A fitted model's guesses for known or invented materials (not simulated directly).

Within ML-r²SCAN+rVV10, a film of SrTe(100) [Fm-3m] on K3AuO(110) [Pm-3m], coincidence cell 2 (remark: this method failed a lab check) is found to have a work of separation of 0.41 J/m².
P63/mmc Ta4AlC3(0001) on Fm-3m ThO2(111), fit 2 was studied in ML-r²SCAN+rVV10 (remark: this method failed a lab check), where its work of separation equals 1.58 J/m².